The numbers that follow are not calculations or measurements: all are machine-learned estimates of what the specified method would give. Some random noise has been added.

[ML-estimated r2SCAN] The separation energy per unit area (after relaxation, impurity kept on the side that minimizes the energy) for Mo(110)/tetragonal zirconia-type HfO2(001) with 4.7 O atoms per square nanometre between film and substrate (remark: not checked against measurements) is 1.8 J/m².
Here the relaxed film-substrate work of separation for an overlayer of Ru(0001) on litharge-type PbO(001) with 4.2 H atoms per square nanometre at the buried interface (remark: not checked against measurements) is given by ML-estimated r2SCAN as 0.5 J/m2.
The relaxed separation work (lower of the values for leaving the impurity on the film or on the substrate) obtained with ML-estimated r2SCAN for Pb(001) on B-ended aluminium diboride-type NbB2(0001) with C impurities at 7.0e14 cm⁻² between them (remark: not checked against measurements) is about 0.2 J/m2.
Applied to an interface holding H at a coverage of 0.43 ML between Au(001) and MnP-type NiGe(011) (remark: this method has passed no lab check, and failed one on pairs that react), ML-estimated r2SCAN+rVV10 gives the relaxed separation energy per unit area as 1.7 J/m².
The ML-estimated r2SCAN value of the relaxed work of adhesion for an overlayer of Au(001) on rhombohedral MoB2-type MoB2(10-14) with S impurities at 8.6e14 cm⁻² at the buried interface (remark: not checked against measurements) is about 0.2 J/m².
